Neural-network predictions for known or invented materials:

- hexagonal Al5C3N(0001)/cubic CuCl(111)A: ML-r2SCAN+rVV10 with HSE06 band edges valence offset (film less substrate) 0.0 eV